amorphous Zn$_{0.71}$Ge$_{0.14}$In$_{0.08}$Si$_{0.07}$O$_{1.25}$ / ML-r2SCAN+rVV10 (remark: a learned potential made the glass) / mass per unit volume 5.24 g cm⁻³
NaNb6O15F (P-1) / ML-r2SCAN / estimated energy band gap 2.87 eV
tetragonal Nb$_5$Se$_4$ (110)/rhombohedral Zr$_3$O (10-11) stack / ML-r2SCAN+rVV10 (remark: this method failed a lab check) / interface separation energy 2.20 J m-2
HfTi$_2$GaC (P4/mmm, #123), neutral vacant Hf site, Hf-rich / ML-r2SCAN / defect formation energy 2.84 eV
amorphous Te$_{0.55}$Ge$_{0.28}$S$_{0.17}$ / ML-r2SCAN (remark: a learned potential made the glass) / static relative permittivity 20.3
K$_2$PdC$_2$(10-10) slab (P-3m1, #164), from the bulk band edges / ML-r2SCAN / VBM depth below vacuum 2.25 eV
K$_4$(CO$_3$)$_2$·3H$_2$O (C2/c, #15) / ML-r2SCAN+rVV10 / m$_h$* 22.5 m₀
amorphous S$_{0.4}$Se$_{0.31}$W$_{0.2}$Ta$_{0.09}$ / ML-r2SCAN+rVV10 (remark: a learned potential made the glass) / formation energy per atom (E$_{form}$) -0.63 eV atom⁻¹